All values below are estimates from a machine-learned model of what the named method would give, not calculations or measurements. Some random noise has been added.

This section concerns vanadium at an interstitial site at the interface that silicon(111) forms with Pd5B2 (remark: an idealized interface), whose dopant segregation energy (best interface site relative to the semiconductor interior, negative if the interface is preferred) in estimated r2SCAN is -1.7 eV.
[estimated r2SCAN] The segregation energy (minimum dopant energy over interface sites minus its energy within the semiconductor) for the Pd interstitial at the silicon(001) face beneath a layer of ScCu (remark: an idealized interface) is -1.62 eV.
Applied to substitutional B located at the silicon(001)/lanthanum tristannide boundary (remark: an idealized interface), estimated r2SCAN gives the interfacial segregation energy as -1.08 eV.
Based on estimated r2SCAN, the interfacial segregation energy for Y2In on silicon(111) with a single Pd interstitial at the interface (remark: an idealized interface) is estimated at -2.44 eV.
